Estimates from a network trained on simulations:

Mo4B3 [Pnma] by ML-PBEsol => shear modulus 181 GPa
(001)-oriented Cs2Cu(SeO4)2·6H2O surface [No. 14] by ML-r2SCAN => surface energy 0.22 J/m²